ML-r2SCAN+rVV10 with HSE06 band edges predicts that a film of I4/mmm VNi3(112) on Pnma molybdenum trioxide (100) (remark: this method failed a lab check) has a Schottky barrier height for electrons of 0.21 eV.
ML-r²SCAN gives Mg16Sc8In3Au6 [P-6m2] a ΔEf of -0.44 eV per atom.
ML-r2SCAN+rVV10 with HSE06 band edges gives Im-3m Fe(110) on Pbam Bi2Al4O9(001) (remark: this method failed a lab check) a Schottky barrier height for electrons of 1.49 eV.
ML-HSE06 predicts that rhombohedral Ti3Y4O12 [R-3, no. 148] (remark: without LO-TO splitting) has an ω_max(Γ) of 787 cm⁻¹.
ML-r2SCAN+U predicts that tetragonal Ra2CTi2O7 [I4/mmm, no. 139] has a predicted band gap of 1.83 eV.
ML-GW (G0W0@r2SCAN) gives monoclinic Ga3OF7 [C2, no. 5] a predicted band gap of 7.65 eV.
ML-r2SCAN+rVV10 predicts that melt-quenched amorphous lanthanum aluminum tantalum oxide (La0.59Al0.36Ta0.05O1.55) (remark: a learned potential made the glass) has a formation energy per atom (E_form) of -3.55 eV per atom.
ML-r2SCAN+rVV10 predicts that monoclinic Sn8H10N4ORu2 [P21, no. 4] has an average electron effective mass of 0.84 mₑ.
ML-r²SCAN predicts that rhombohedral W2BaCs2O8(0001) surface [R-3m, no. 166] has an E_vac − E_VBM of 5.46 eV.
ML-HSE06 predicts that orthorhombic BeSc9MgTm3O20 [Pmc21, no. 26] has an ε∞ of 3.82.
ML-r2SCAN with HSE06 band edges predicts that a N atom occupying a Te lattice site in tetragonal Al2BeTe4 [I-4, no. 82] (in the growth limit that most favours this defect) (remark: further charges may be stable) has a formation energy with the Fermi level at midgap of 2.44 eV.
ML-r²SCAN predicts that monoclinic Ca6As2Se3(40-1) surface [C2/m, no. 12] has an E_surf of 0.50 J/m².
ML-r²SCAN gives Zr6OsZn5 [Cmmm] a predicted band gap of 0.00 eV.
ML-r2SCAN+rVV10 with HSE06 band edges predicts that a S vacancy defect in monoclinic CdCu2GeSSe3 [Cm, no. 8] (in the growth limit that most favours this defect) (remark: further charges may be stable) has a formation energy with the Fermi level at midgap of 1.45 eV.
ML-PBEsol predicts that the (100) surface of MnFe8Co3Si4 [Im-3m] has an electron work function of 4.42 eV.
ML-r2SCAN with hybrid band edges gives amorphous N0.9Ca0.1O1.45 on GaN (remark: a learned potential made the glass; this method failed a lab check) a conduction band offset (insulator minus the semiconductor) of 2.59 eV.
ML-r²SCAN predicts that triclinic PtCo2Ti3 [P1, no. 1] has a predicted band gap of 0.00 eV.
ML-r²SCAN predicts that amorphous SiO2/HfO2 with a mixed-oxide dipole layer (75% C, 25% Tm) (remark: a learned potential made the glass; this method failed a lab check; the HfO2 is largely crystalline) has a threshold voltage shift of -0.463 V.
ML-r2SCAN+rVV10 gives melt-quenched amorphous As-S-Si-Ge (26 at.% S, 23 at.% Si and 10 at.% Ge, balance As) (remark: a learned potential made the glass) a density (d) of 3.42 g/cc.
ML-r2SCAN+U gives tetragonal MoZrScO6 [P42nm, no. 102] a predicted band gap of 1.68 eV.
an ML model of the study of a defect (r2SCAN, against HSE06's band edges) gives an O atom occupying a Se lattice site in monoclinic SnCdAg2Se2S2 [C2, no. 5] (remark: further charges may be stable) a formation energy of the defect with the Fermi level at mid-gap, under growth conditions that favour it of 1.19 eV.
ML-r²SCAN gives alpha-sodium iridate(20-1) surface an electron work function of 2.80 eV.
ML-HSE06 gives Ba4Sn4Se4NO3F5 [C2/m] a predicted band gap of 1.52 eV.
ML-r2SCANh gives BaHgS2 [Pmc21] a static relative permittivity of 14.8.
ML-r²SCAN predicts that rhombohedral CrSi2N4(0001) surface [R3m, no. 160] has an E_surf of 0.07 J/m².
ML-r²SCAN gives a zirconium dodecaboride contact on Cd2SeTe(110) a γ_int of 1.65 J/m².
ML-r²SCAN predicts that tetragonal Zr2HfS3F6 [I4/mmm, no. 139] has a shear modulus μ of 66 GPa.
ML-r²SCAN gives orthorhombic Fe2KSe2 [Cmcm, no. 63] a valence-band hole effective mass of 2.30 mₑ.
ML-r2SCAN+rVV10 predicts that tetragonal Ac4PbSe3 [I4/mmm, no. 139] has a predicted band gap of 0.00 eV.
ML-r2SCAN+rVV10 gives 1L gallium(II) sulfide/nickel disilicide (110) an unrelaxed W_sep of 0.31 J/m².
ML-HSE06 predicts that Ni on Mo's site in MoSe2 [R3m] (remark: further charges may be stable) has a (0/+) thermodynamic transition level above the valence band edge of 0.10 eV.
ML-PBEsol gives trigonal Ce2NH2 [P-3m1, no. 164] a ΔEf of -0.95 eV per atom.